Surrogate-model predictions

estimated r²SCAN+rVV10 gives RuAl2(001) [Fddd]/BaSiO3(001) [P2_12_12_1] a W_sep of 0.97 J m⁻².
estimated r²SCAN+rVV10 predicts that R-3m RbTbS2(10-14) on Pca21 HfO2(110) has a W_sep of 1.1 J m⁻².
estimated r²SCAN+rVV10 gives PtF4(100) [Fdd2]/MgPSe3(0001) [R-3] a W_sep of 0.35 J m⁻².
estimated r²SCAN+rVV10 gives NiB(010) [Cmcm]/InAs(110) [F-43m] (remark: this method failed a lab check: work of separation) a W_sep of 1.21 J m⁻².
estimated r²SCAN+rVV10 gives Ti2GaC(0001) [P6_3/mmc]/TiAl3(112) [I4/mmm] a W_sep of 3.95 J m⁻².
estimated r²SCAN+rVV10 gives WTe2(001) [Pmn2_1]/MgAg(110) [Pm-3m] a W_sep of 0.78 J m⁻².
estimated r²SCAN+rVV10 predicts that NbGa3(101) [I4/mmm]/HfMo2(100) [Fd-3m] has a W_sep of 4.06 J m⁻².
estimated r²SCAN+rVV10 predicts that P42/nmc HfO2(001) on P-3m1 Er2O2Se(01-11) has a W_sep of 1.06 J m⁻².
estimated r²SCAN+rVV10 predicts that La(111) [Fm-3m]/HfSiO4(101) [I4_1/amd] (remark: this method failed a lab check: work of separation) has a W_sep of 1.81 J m⁻².
estimated r²SCAN+rVV10 predicts that I41/amd YSi2(101) on R-3m KSmS2(10-11) (remark: this method failed a lab check: work of separation) has a W_sep of 0.95 J m⁻².
estimated r²SCAN+rVV10 gives SrTl(111) [Pm-3m]/Ba5Ta4O15(0001) [P-3m1] (remark: this method failed a lab check: work of separation) a W_sep of 1.53 J m⁻².
estimated r²SCAN+rVV10 gives Yb(100) [Fm-3m]/WSi2(110) [I4/mmm] a W_sep of 2.62 J m⁻².